Estimates from a network trained on simulations for known or invented materials (not first-principles results)

formula	space group	case	theory	remark	result
(2 1 1)-oriented FeTeBr surface	P4/nmm	-	ML-r2SCAN+rVV10	-	ionization energy 5.59 eV
glassy lanthanum silicon oxynitride (Si/(La+Si) = 0.5, N/(N+O) = 0.09)	-	-	ML-DFT-HSE06	a learned potential made the glass	predicted band gap including tail states 4.93 eV
Ba3(BO3)P	P63/mmc	substitutional S impurity at the P site (SP)	ML-r2SCAN with HSE06 band edges	further charges may be stable	transition level ε(+/0) measured from the VBM 2.20 eV
lanthanum iron fluoride LaFeF6	R-3	neutral La-site vacancy (VLa), μ_La at the La-rich limit	ML-r2SCAN+U	-	formation enthalpy 16.49 eV
ordered GeTe1.5S0.5	C2/m	-	ML-r2SCAN+rVV10	-	bulk modulus B0 20.1 GPa
Si(100)/La3Sn7 interface, with Al segregation	-	-	ML-r2SCAN with HSE06 band edges	this method failed a lab check	n-type barrier height 0.36 eV
Sn(100) deposited on TaB(111) (CrB type)	-	-	ML-r2SCAN+rVV10	this method failed a lab check	work of separation 2.26 J m⁻²
NaCl-type NdTe(100) grown on orthorhombic TiSi(001)	-	-	ML-r2SCAN+rVV10	this method failed a lab check	work of separation 1.44 J m⁻²
amorphous Sr64As36 oxynitride with 34% N	-	-	ML-DFT-r2SCAN	a learned potential made the glass	predicted band gap including tail states 2.33 eV
ordered K1.5Rb0.5La3Cl11	P-1	-	ML-r2SCAN and r2SCAN+rVV10	-	static relative permittivity 8.7
BaCaMg2Nb8O24	Cc	-	ML-r2SCAN+U and HSE06	-	static relative permittivity 58.1
LaGe	Pnma	(211) surface	ML-r2SCAN+rVV10	-	vacuum work function 3.02 eV
film of fcc Pt(111) on X1-La2SiO5(10-1), lattice match 3	-	-	ML-r2SCAN+rVV10 with HSE06 band edges	this method failed a lab check	n-type barrier height 3.67 eV
Si(110)/Ni2In3 interface	-	-	ML-r2SCAN with HSE06 band edges	this method failed a lab check	n-type barrier height 0.56 eV
La9In2Co	P4/mmm	-	ML-DFT-r2SCAN	-	shear modulus μ 18.5 GPa
Cu(110)–TiS3 monolayer interface	-	-	ML-r2SCAN+rVV10	-	rigid work of separation 1.51 J m⁻²